ML-r2SCAN gives the RhCa3Si3 (131) surface (space group Cmcm, no. 63) a workfunction of 3.37 eV.
ML-r2SCAN+rVV10 predicts that NbN(100)/1L SnS has a work of adhesion W_adh for rigid separation of 1.60 J/m2.
ML-r2SCAN with HSE06 band edges predicts that substitutional Rb on the Ba site in SnGaBaH (space group P3m1, no. 156) (remark: further charges may be stable) has an acceptor ionization energy (1−/0) of 0.01 eV.
ML-r2SCAN+rVV10 gives a NdB6(111) [Pm-3m]/Te4O9(0001) [R-3] junction (remark: this method failed a lab check) an interfacial work of separation of 1.02 J/m2.
ML-r2SCAN+rVV10 gives Al(111) on top of Ti-ended Ti2GaC(0001) (remark: this method failed a lab check) an interfacial work of separation of 3.87 J/m2.
ML-r2SCAN+rVV10 predicts that glassy N76H24 (at.%, ρ = 2.713 g/cm³) (remark: a learned potential made the glass) has a formation energy per atom (E_form) of 0.12 eV per atom.
ML-r2SCAN predicts that MnSi2B12 (space group Pmn21, no. 31) has a hole effective mass of 1.73 m0.
ML-r2SCAN+rVV10 predicts that P3N3Cl3F3 (space group Cmc21, no. 36) has a CBM effective mass of 0.96 m0.
ML-PBEsol predicts that neodymium orthoantimonate (space group I222, no. 23) has a shear modulus of 47.1 GPa.
ML-r2SCAN gives Al24Y3Sr6Ba2Se (space group R3m, no. 160) a B0 of 57 GPa.
ML-PBEsol gives Pu2NpBa3O9 (space group C2/m, no. 12) an enthalpy of formation of -3.08 eV per atom.
ML-r2SCAN predicts that Pd6CuAl9Ca16 (space group C2/m, no. 12) has a plasma energy of 2.42 eV.